orthorhombic B4Ge5Nb2V3 (Cmmm), Nb and V on each other's sites, charge: 0
functional: ML-r2SCAN meta-GGA
antisite pair formation energy (nearby sites): 0.29 eV